Estimates for ideal, clean interfaces

We ran ML-predicted r2SCAN+rVV10 on Na(110) with a Co$_{2}$Si(101) overlayer and found that its ideal work of separation (W$_{sep}$) is 1.58 J m-2.
When Cr$_{3}$C$_{2}$(001) with a Ni$_{3}$S$_{2}$(01$\bar{1}$2) overlayer is calculated with ML-predicted r2SCAN+rVV10, the ideal work of separation (W$_{sep}$) is 3.79 J m-2.
When PdS$_{2}$(001) with a La$_{4}$Ti$_{3}$O$_{12}$(10$\bar{1}$4) overlayer is calculated with ML-predicted r2SCAN+rVV10, the ideal work of separation (W$_{sep}$) is 0.51 J m-2.
When Y$_{2}$BiO$_{2}$(001) with a Ru$_{5}$Si$_{3}$(110) overlayer is calculated with ML-predicted r2SCAN+rVV10, the ideal work of separation (W$_{sep}$) is 3.21 J m-2.
We ran ML-predicted r2SCAN+rVV10 on Cu$_{2}$SiSe$_{3}$(010) with a Zr$_{5}$Te$_{4}$(100) overlayer (remark: this method failed a lab check: work of separation) and found that its ideal work of separation (W$_{sep}$) is 1.03 J m-2.
When BiI$_{3}$(01$\bar{1}$2) with an orthorhombic BaTiO$_{3}$(010) overlayer is calculated with ML-predicted r2SCAN+rVV10, the ideal work of separation (W$_{sep}$) is 0.5 J m-2.
When P21/c MoO2(010) on Fm-3m RbCl(100) is calculated with ML-predicted r2SCAN+rVV10 (remark: this method failed a lab check: work of separation), the ideal work of separation (W$_{sep}$) is 0.3 J m-2.
When MoSe$_{2}$(0001) with a ScAlO$_{3}$(110) overlayer is calculated with ML-predicted r2SCAN+rVV10, the ideal work of separation (W$_{sep}$) is 0.34 J m-2.
We ran ML-predicted r2SCAN+rVV10 on Ar(100) with an AlInN$_{2}$(010) [wurtzite (10-10)] overlayer and found that its ideal work of separation (W$_{sep}$) is 0.17 J m-2.
We ran ML-predicted r2SCAN+rVV10 on Pm-3m RuAl(110) on I4/mmm CsAuCl3(112) (remark: this method failed a lab check: work of separation) and found that its ideal work of separation (W$_{sep}$) is 1.5 J m-2.
When P4/mbm V3B2(100) on I4/mmm Sr2TiO4(110) is calculated with ML-predicted r2SCAN+rVV10 (remark: this method failed a lab check: work of separation), the ideal work of separation (W$_{sep}$) is 2.12 J m-2.
When Co$_{2}$FeAl(100) with an In(110) overlayer is calculated with ML-predicted r2SCAN+rVV10, the ideal work of separation (W$_{sep}$) is 2.83 J m-2.